Estimates for ideal, clean interfaces

Fm-3m Pd(111)/Im-3m Ta(111) junction
functional: ML-r²SCAN+rVV10
work of separation: 5.15 J/m²

P6/mmm YCu5(0001) on R-3m PtCoO2(11-20)
functional: ML-r²SCAN+rVV10
work of separation: 3.49 J/m²

Sc(0001)/B-terminated NbB2(0001) interface
functional: ML-r²SCAN+rVV10
remark: this method has passed no lab check, and failed one on pairs that react
work of separation: 6.57 J/m²

P4/nmm LaCuOS(001)/Fm-3m NaCl(100) junction
functional: ML-r²SCAN+rVV10
work of separation: 0.78 J/m²

Pm-3m CuAu3(110)/Pbam Pb3O4(100) junction
functional: ML-r²SCAN+rVV10
remark: this method failed a lab check: work of separation
work of separation: 1.12 J/m²

C2/m TaSb2(10-1)/I41md TaP(001) junction
functional: ML-r²SCAN+rVV10
work of separation: 2.67 J/m²

Pm-3m Sc3InN(110)/I4/mcm Ta5Ge3(110) junction
functional: ML-r²SCAN+rVV10
work of separation: 2.73 J/m²

Cmcm HfSi2(021)/I4/mcm Nb5Si3(100) junction
functional: ML-r²SCAN+rVV10
work of separation: 3.43 J/m²